Estimates for ideal, clean interfaces

1. orthorhombic Pt3Ge2(001)/rhombohedral KLaS2(0001) interface: ML-r²SCAN+rVV10 (remark: this method failed a lab check: work of separation) work of interfacial separation 0.62 J/m2
2. P6/mmm ZrB2(11-20) on Pm-3m SmRh(100): ML-r²SCAN+rVV10 work of interfacial separation 4.33 J/m2
3. monoclinic Co2Al9(001)/orthorhombic TiSi(001) interface: ML-r²SCAN+rVV10 work of interfacial separation 3.07 J/m2
4. Pd(111) on Ti-ended Ti3SiC2(0001) (312 MAX structure): ML-r²SCAN+rVV10 (remark: this method has passed no lab check, and failed one on pairs that react) work of separation (WoS) 5.64 J/m2